Wherever a method is named below, the value is a machine-learned estimate of what it would give, not a calculation or measurement. Some random noise has been added.

If ML-estimated r2SCAN is used for an overlayer of TiAl(101) on HfO2(210) (polar orthorhombic hafnia structure) with a sheet density of 3.5e14 B atoms per cm² at the buried interface (remark: not checked against measurements), the resulting relaxed film-substrate work of separation is 1.67 J/m².
Q: What is the ML-estimated r2SCAN+rVV10 work of separation (relaxed separated slabs minus the joined interface, per unit area, with the impurity on its preferred side) for W(110) in contact with Si-ended FeSi-type CoSi(111) across an interface containing 5.0 O atoms per square nanometre (remark: this method has passed no lab check, and failed one on pairs that react)? A: 2.7 J/m2.
At the ML-estimated HSE06 level, the binding energy (separated minus paired, all defects neutral) for a pair of adjacent defects in Cu2O (Pn-3m) comprising Cl on the O sublattice and Sn substituting for Cu is 0.9 eV.
ML-estimated r2SCAN puts the relaxed separation work (lower of the values for leaving the impurity on the film or on the substrate) for Nb2O5(111) (B-type pentoxide structure) covered first with N at 1/2 monolayer coverage and then with Ta(110) (remark: not checked against measurements) at 1.3 J/m2.
ML-estimated r2SCAN+rVV10 predicts the relaxed interfacial work of separation for the Pd(111)/VB(111) (CrB structure) stack with B impurities at 2.9e14 cm⁻² between the layers (remark: this method has passed no lab check, and failed one on pairs that react) to be 4.0 J/m².
Q: What is the ML-estimated HSE06 neutral-pair binding energy (positive when the pair is more stable than its separate neutral parts) for an added Fe atom on top of the layer and the Si_Mo substitutional defect on neighbouring sites in monolayer MoS2? A: 3.97 eV.
